# Estimates from a network trained on simulations for materials that may not exist

- BaTb2O4 (1 0 0) in C2/m, from the bulk band edges: ML-HSE06 (remark: 4f levels left out) ionization energy 4.06 eV
- Li2Na2IrO4 (1 1 1) in P21/c, from the bulk band edges: ML-HSE06 ionization energy 4.17 eV
- Mn2Sb2O7 in C2/m, (010) surface, from the bulk band edges: ML-r2SCAN+U ionization energy 5.65 eV
- TiP2TeSe5 (0 1 0) in Cc, from the bulk band edges: ML-HSE06 ionization energy 6.11 eV